crystal; space group; case; method; remark; result
Ima2 Sr2In2O5(100) on Fm-3m Cs2TeCl6(110); -; -; ML-r2SCAN+rVV10 with HSE06 band edges; -; valence band step from the substrate to the film 1.4 eV
Zn5NbRh6; Cmmm; -; ML-r2SCAN; -; predicted band gap 0.0 eV
LaY5W4Sb2O24; P2; (010)-oriented surface, from the bulk band edges; ML-HSE06; -; IP 6.5 eV
Ca2MgSn; P4/mmm; -; ML-r2SCAN; -; predicted band gap 0.0 eV
chalcopyrite AlGaP2; -; (110)-oriented surface, from the bulk band edges; ML-r2SCAN; -; IP 5.7 eV
Hg4SNO8; C2/c; -; ML-r2SCAN; -; average electron effective mass 0.7 mₑ
Rh2InGa; Fm-3m; (110)-oriented surface; ML-r2SCAN+rVV10; -; surface energy per unit area 1.5 J m-2
SrSnO3–PbHfO3 heterointerface, strained to SrTiO3 (001); -; -; an ML model of a dielectric-dependent hybrid + SOC; this method failed a lab check; conduction band step from the first layer to the second layer 0.0 eV
Zr2TiPb2O8; Fdd2; -; ML-r2SCAN and HSE06; -; static εr 58
TaZn2; P6/mmm; -; ML-r2SCAN; -; shear modulus G 103 GPa
Sr2VO3(AsO4); Cm; -; ML-r2SCAN; -; bulk modulus 68 GPa
CsIr2Br9; P2/c; -; ML-HSE06; -; ion-clamped dielectric constant 5.2
glassy Te-Ge (11 at.% Ge, balance Te); -; -; ML-HSE06; a learned potential made the glass; predicted band gap (tail states excluded) 1.2 eV
ZrLu2Se3; P63/mmc; (10-11) surface; ML-r2SCAN; -; E_vac − EF 3.2 eV
Ge(110) deposited on CaTe(100); -; -; ML-r2SCAN+rVV10; this method failed a lab check; work per unit area to separate the interface into two free surfaces 0.5 J m-2
CaMnFeGe2; P4/nmm; (001)-oriented surface; ML-r2SCAN; -; E_vac − EF 2.4 eV